{"formula": "K2Er2B2MoO10", "sg": "P21/c", "xc": "ML-r2SCAN", "total infrared intensity [km/mol]": 13367}
{"formula": "LuNb7O19", "sg": "Pm", "xc": "ML-r2SCAN", "total infrared intensity [km/mol]": 48618}
{"formula": "CoGa2S4 (cobalt thiogallate)", "sg": "P-42m", "xc": "ML-r2SCAN and PBEsol+U", "total infrared intensity [km/mol]": 2089}
{"formula": "Ca3MgBe15Zn5N16", "sg": "P21/m", "xc": "ML-r2SCAN", "total infrared intensity [km/mol]": 29630}
{"formula": "Gd2TeO6", "sg": "P212121", "xc": "ML-r2SCAN", "total infrared intensity [km/mol]": 6790}
{"formula": "WO(NbO4)", "sg": "P212121", "xc": "ML-r2SCAN+U and HSE06", "total infrared intensity [km/mol]": 15503}
{"formula": "Pb3O2(SeO4)", "sg": "P21/m", "xc": "ML-r2SCAN+rVV10 and r2SCAN", "total infrared intensity [km/mol]": 6728}
{"formula": "Na2MoF5", "sg": "P21/c", "xc": "ML-r2SCAN+U and HSE06", "total infrared intensity [km/mol]": 1634}
{"formula": "Sc3Al2Cr3Hg4S16", "sg": "R3m", "xc": "ML-r2SCAN and HSE06", "total infrared intensity [km/mol]": 10481}
{"formula": "SrGa2O4", "sg": "Fd-3m", "xc": "ML-r2SCAN", "total infrared intensity [km/mol]": 4534}
{"formula": "SbAsSe3", "sg": "Pnma", "xc": "ML-r2SCAN and PBEsol+U", "total infrared intensity [km/mol]": 3498}
{"formula": "La3CdInS7", "sg": "P63", "xc": "ML-r2SCAN and HSE06", "total infrared intensity [km/mol]": 6073}